Neural-network predictions for possibly hypothetical materials (not calculations)

- NiSi2 (111)/monolayer GeSe contact: ML-r2SCAN+rVV10 W_ad (unrelaxed) 1.09 J m-2